Q: What does ML-DFT-r2SCAN give for Si$_3$Ru/a-ZrO$_2$ (remark: a learned potential made the glass)?
A: The unrelaxed W$_{sep}$ is 1.84 J/m^2.

Q: What does ML-DFT-r2SCAN give for Be$_3$Co/a-HfO$_2$ (remark: a learned potential made the glass)?
A: The unrelaxed W$_{sep}$ is 3.38 J/m^2.

Q: What does ML-DFT-r2SCAN give for OsW/a-HfO$_2$, interfacial oxygen 4.5 nm⁻² (remark: a learned potential made the glass)?
A: The unrelaxed W$_{sep}$ is 2.95 J/m^2.

Task: estimate the ML-DFT-r2SCAN result for Ga$_3$Ni/a-ZrO$_2$ (remark: a learned potential made the glass).
Answer: unrelaxed W$_{sep}$ 0.73 J/m^2

Q: What does ML-DFT-r2SCAN give for crystalline W$_3$Ru/a-ZrO$_2$ (remark: a learned potential made the glass)?
A: The unrelaxed W$_{sep}$ is 3.07 J/m^2.

Task: estimate the ML-DFT-r2SCAN result for crystalline Re on amorphous HfSiO4 with 7 O/nm² between them (remark: a learned potential made the glass).
Answer: unrelaxed W$_{sep}$ 0.79 J/m^2

Q: What does ML-DFT-r2SCAN give for Rh$_3$Ir/a-HfO$_2$ (remark: a learned potential made the glass)?
A: The unrelaxed W$_{sep}$ is 1.74 J/m^2.

Q: What does ML-DFT-r2SCAN give for Pd$_3$Hf/a-Al$_2$O$_3$, interfacial oxygen 7 nm⁻² (remark: a learned potential made the glass)?
A: The unrelaxed W$_{sep}$ is 3.23 J/m^2.

Q: What does ML-DFT-r2SCAN give for Sb$_3$Ca/a-ZrO$_2$ (remark: a learned potential made the glass)?
A: The unrelaxed W$_{sep}$ is 1.47 J/m^2.

Task: estimate the ML-DFT-r2SCAN result for crystalline Mo$_3$ZrN$_4$/a-Al$_2$O$_3$, interfacial oxygen 7 nm⁻² (remark: a learned potential made the glass).
Answer: unrelaxed W$_{sep}$ 3.12 J/m^2

Task: estimate the ML-DFT-r2SCAN result for largely disordered AlLu on amorphous HfO2 (remark: a learned potential made the glass).
Answer: unrelaxed W$_{sep}$ 3.68 J/m^2

Q: What does ML-DFT-r2SCAN give for crystalline ScTaN$_2$/a-ZrO$_2$, interfacial oxygen 7 nm⁻² (remark: a learned potential made the glass)?
A: The unrelaxed W$_{sep}$ is 4.73 J/m^2.

Task: estimate the ML-DFT-r2SCAN result for Cd$_3$Mo/a-Al$_2$O$_3$ (remark: a learned potential made the glass).
Answer: unrelaxed W$_{sep}$ 0.59 J/m^2

Task: estimate the ML-DFT-r2SCAN result for Be$_3$Hf/a-Al$_2$O$_3$, interfacial oxygen 4.5 nm⁻² (remark: a learned potential made the glass).
Answer: unrelaxed W$_{sep}$ 2.71 J/m^2

Q: What does ML-DFT-r2SCAN give for NiTc/a-ZrO$_2$, interfacial oxygen 4.5 nm⁻² (remark: a learned potential made the glass)?
A: The unrelaxed W$_{sep}$ is 2.80 J/m^2.

Task: estimate the ML-DFT-r2SCAN result for Ir$_3$Ru/a-ZrO$_2$, interfacial oxygen 4.5 nm⁻² (remark: a learned potential made the glass).
Answer: unrelaxed W$_{sep}$ 2.21 J/m^2

Task: estimate the ML-DFT-r2SCAN result for crystalline Cu$_3$Pd/a-ZrO$_2$, interfacial oxygen 4.5 nm⁻² (remark: a learned potential made the glass).
Answer: unrelaxed W$_{sep}$ 2.50 J/m^2

Task: estimate the ML-DFT-r2SCAN result for largely disordered Mg$_3$Ba/a-Al$_2$O$_3$ (remark: a learned potential made the glass).
Answer: unrelaxed W$_{sep}$ 2.20 J/m^2

Task: estimate the ML-DFT-r2SCAN result for largely disordered SrZn/a-HfO$_2$ (remark: a learned potential made the glass).
Answer: unrelaxed W$_{sep}$ 2.65 J/m^2

Task: estimate the ML-DFT-r2SCAN result for crystalline Pt$_3$TiN$_4$/a-ZrO$_2$, interfacial oxygen 7 nm⁻² (remark: a learned potential made the glass).
Answer: unrelaxed W$_{sep}$ 3.45 J/m^2

Task: estimate the ML-DFT-r2SCAN result for BaOs/a-ZrO$_2$ (remark: a learned potential made the glass).
Answer: unrelaxed W$_{sep}$ 2.29 J/m^2

Q: What does ML-DFT-r2SCAN give for crystalline Ni$_3$Pt/a-Al$_2$O$_3$, interfacial oxygen 7 nm⁻² (remark: a learned potential made the glass)?
A: The unrelaxed W$_{sep}$ is 1.77 J/m^2.

Task: estimate the ML-DFT-r2SCAN result for CrZr on amorphous Al2O3 (remark: a learned potential made the glass).
Answer: unrelaxed W$_{sep}$ 3.34 J/m^2

Task: estimate the ML-DFT-r2SCAN result for crystalline IrMo/a-ZrO$_2$, interfacial oxygen 7 nm⁻² (remark: a learned potential made the glass).
Answer: unrelaxed W$_{sep}$ 2.79 J/m^2

Q: What does ML-DFT-r2SCAN give for crystalline Ti$_3$Hf/a-HfO$_2$ (remark: a learned potential made the glass)?
A: The unrelaxed W$_{sep}$ is 4.38 J/m^2.

Task: estimate the ML-DFT-r2SCAN result for ZrGe/a-Al$_2$O$_3$ (remark: a learned potential made the glass).
Answer: unrelaxed W$_{sep}$ 1.61 J/m^2

Task: estimate the ML-DFT-r2SCAN result for Tc$_3$Ni/a-ZrO$_2$, interfacial oxygen 4.5 nm⁻² (remark: a learned potential made the glass).
Answer: unrelaxed W$_{sep}$ 2.76 J/m^2

Q: What does ML-DFT-r2SCAN give for HfRu/a-ZrO$_2$ (remark: a learned potential made the glass)?
A: The unrelaxed W$_{sep}$ is 3.68 J/m^2.

Q: What does ML-DFT-r2SCAN give for crystalline Ta$_3$WN$_4$/a-SiO$_2$ (remark: a learned potential made the glass)?
A: The unrelaxed W$_{sep}$ is 0.54 J/m^2.

Q: What does ML-DFT-r2SCAN give for crystalline Cr$_3$Ti/a-Al$_2$O$_3$, interfacial oxygen 4.5 nm⁻² (remark: a learned potential made the glass)?
A: The unrelaxed W$_{sep}$ is 2.58 J/m^2.

Q: What does ML-DFT-r2SCAN give for Pt$_3$Ru/a-Al$_2$O$_3$, interfacial oxygen 7 nm⁻² (remark: a learned potential made the glass)?
A: The unrelaxed W$_{sep}$ is 1.63 J/m^2.

Task: estimate the ML-DFT-r2SCAN result for Bi$_3$Ni/a-Al$_2$O$_3$ (remark: a learned potential made the glass).
Answer: unrelaxed W$_{sep}$ 0.16 J/m^2